At the ML-r2SCAN on a learned potential's paths level, Sr vacancy migration in SrNiO₂ (Pnma) (ion charge: 2, path: the easiest) shows a migration barrier of 1.51 eV.
According to ML-r2SCAN on a learned potential's paths, In vacancy migration in InY₃N₄ (Cm) (ion charge: 3, path: the easiest) has a migration barrier of 1.62 eV.
At the ML-r2SCAN on a learned potential's paths level, In vacancy migration in In₂Nb₂O₇ (P1) (ion charge: 2, path: the easiest) shows a migration barrier of 1.44 eV.
According to ML-r2SCAN on a learned potential's paths, S interstitial migration in Zr₂S (P6₃/mmc) (path: the easiest) has a migration barrier of 1.99 eV.
According to ML-r2SCAN on a learned potential's paths, B migration by the vacancy mechanism in Mo2BC (Cmcm) (path: the easiest) has a migration barrier of 1.86 eV.
According to ML-HSE06 on a learned potential's paths, In migration by the vacancy mechanism in Rb3InOS2 (C2/m) (charge: 2, path: the easiest) has a migration barrier of 1.13 eV.
According to ML-HSE06 on a learned potential's paths, Y migration by the vacancy mechanism in YScO3 (Pnma) (charge: 3, path: the easiest) has a migration barrier of 3.28 eV.
According to ML-r2SCAN on a learned potential's paths, Se interstitial migration in CrSe (P6̄m2) (path: the easiest) has a migration barrier of 0.38 eV.
According to ML-r2SCAN on a learned potential's paths, Ca interstitial migration in CaGeP₂ (I4̄2d) (ion charge: 2, path: the easiest) has a migration barrier of 0.32 eV.
According to ML-r2SCAN on a learned potential's paths, Y vacancy migration in Y (P6/mmm) (path: the easiest) has a migration barrier of 0.56 eV.
At the ML-HSE06 on a learned potential's paths level, Zn interstitial migration in BiZn₂O₂(PO₄) (Pnma) (ion charge: 2, path: the easiest) shows a migration barrier of 0.53 eV.
According to ML-r2SCAN+rVV10 on a learned potential's paths, Se migration by the interstitial mechanism in TlBiZr2Se6 (R-3) (path: the easiest) has a migration barrier of 0.69 eV.
At the ML-HSE06 on a learned potential's paths level, Ru vacancy migration in RuNb₂ (P2₁/c) (path: the easiest) shows a migration barrier of 2.10 eV.
According to ML-r2SCAN+rVV10 on a learned potential's paths, Br vacancy migration in Sr₄OBr₆ (P6₃mc) (ion charge: -1, path: the easiest) has a migration barrier of 0.40 eV.
According to ML-HSE06 on a learned potential's paths, O vacancy migration in Ba₂NiMoO₆ (Fm3̄m) (ion charge: -2, path: the easiest) has a migration barrier of 1.32 eV.
At the ML-HSE06 on a learned potential's paths level, Ba vacancy migration in Ba₂AlNbO₆ (Fm3̄m) (ion charge: 2, path: the easiest) shows a migration barrier of 4.59 eV.